Approximate values from a learned model for known or invented materials (not first-principles results)

ML-r2SCAN with HSE06's shift run on amorphous Si52S35Te13 (remark: a learned potential made the glass; this method failed a lab check) finished: predicted Tauc gap = 1.7 eV
ML-r2SCAN with HSE06's shift run on 69.3GeO2-30.7Ga2O3 glass (mol%) (remark: a learned potential made the glass; this method failed a lab check) finished: predicted Tauc gap = 3.8 eV
ML-r2SCAN with HSE06's shift run on 26.6Al2O3-30.4HfO2-27.8TiO2-15.2SrO glass (mol%) (remark: a learned potential made the glass; this method failed a lab check) finished: predicted Tauc gap = 4.5 eV
ML-r2SCAN with HSE06's shift run on 52.7Ta2O5-47.3BaO glass (mol%) (remark: a learned potential made the glass; this method failed a lab check) finished: predicted Tauc gap = 5.0 eV
ML-r2SCAN with HSE06's shift run on 78.6Ga2O3-21.4ZrO2 glass (mol%) (remark: a learned potential made the glass; this method failed a lab check) finished: predicted Tauc gap = 3.8 eV
ML-r2SCAN with HSE06's shift run on 60.9B2O3-20.9La2O3-18.2SiO2 glass (mol%) (remark: a learned potential made the glass; this method failed a lab check) finished: predicted Tauc gap = 6.7 eV
ML-r2SCAN with HSE06's shift run on B0.62Mg0.38O0.889N0.281 glass (remark: a learned potential made the glass; this method failed a lab check) finished: predicted Tauc gap = 5.5 eV
ML-r2SCAN with HSE06's shift run on Sb30Ge27Te43 glass (remark: a learned potential made the glass; this method failed a lab check) finished: predicted Tauc gap = 0.4 eV
ML-r2SCAN with HSE06's shift run on 72.6ZrO2-12.7Lu2O3-10.2La2O3-4.5Y2O3 glass (mol%) (remark: a learned potential made the glass; this method failed a lab check) finished: predicted Tauc gap = 5.2 eV
ML-r2SCAN with HSE06's shift run on Al0.47Si0.39B0.14O1.032N0.442 glass (remark: a learned potential made the glass; this method failed a lab check) finished: predicted Tauc gap = 5.4 eV
ML-r2SCAN with HSE06's shift run on In40Si20Te28Se12 glass (remark: a learned potential made the glass; this method failed a lab check) finished: predicted Tauc gap = 0.5 eV
ML-r2SCAN with HSE06's shift run on amorphous Mo oxide (remark: a learned potential made the glass; this method failed a lab check) finished: predicted Tauc gap = 3.9 eV
ML-r2SCAN with HSE06's shift run on amorphous Te88Bi12 oxide (remark: a learned potential made the glass; this method failed a lab check) finished: predicted Tauc gap = 3.6 eV
ML-r2SCAN with HSE06's shift run on Ge0.77Nb0.23O0.435N1.12 glass (remark: a learned potential made the glass; this method failed a lab check) finished: predicted Tauc gap = 2.8 eV
ML-r2SCAN with HSE06's shift run on Mg56Se31Te13 glass (remark: a learned potential made the glass; this method failed a lab check) finished: predicted Tauc gap = 2.4 eV
ML-r2SCAN with HSE06's shift run on 47.1SiO2-37.9TeO2-14.9B2O3 glass (mol%) (remark: a learned potential made the glass; this method failed a lab check) finished: predicted Tauc gap = 4.1 eV
ML-r2SCAN with HSE06's shift run on 68.1Al2O3-31.9ZrO2 glass (mol%) (remark: a learned potential made the glass; this method failed a lab check) finished: predicted Tauc gap = 5.6 eV
ML-r2SCAN with HSE06's shift run on Ca9S91 glass (remark: a learned potential made the glass; this method failed a lab check) finished: predicted Tauc gap = 2.5 eV
ML-r2SCAN with HSE06's shift run on 80.5SiO2-8.6P2O5-6.3Li2O-4.6MgO glass (mol%) (remark: a learned potential made the glass; this method failed a lab check) finished: predicted Tauc gap = 7.4 eV
ML-r2SCAN with HSE06's shift run on amorphous Zr55Al30La15 oxide (remark: a learned potential made the glass; this method failed a lab check) finished: predicted Tauc gap = 5.3 eV
ML-r2SCAN with HSE06's shift run on 48.7CaO-15.4Al2O3-12.8La2O3-23.1TiO2 glass (mol%) (remark: a learned potential made the glass; this method failed a lab check) finished: predicted Tauc gap = 4.8 eV
ML-r2SCAN with HSE06's shift run on Si0.37Al0.38Sr0.18B0.07O1.16N0.29 glass (remark: a learned potential made the glass; this method failed a lab check) finished: predicted Tauc gap = 5.3 eV
ML-r2SCAN with HSE06's shift run on 81.6HfO2-11.7La2O3-6.7GeO2 glass (mol%) (remark: a learned potential made the glass; this method failed a lab check) finished: predicted Tauc gap = 5.5 eV
ML-r2SCAN with HSE06's shift run on amorphous Ge26Se61Te13 (remark: a learned potential made the glass; this method failed a lab check) finished: predicted Tauc gap = 1.4 eV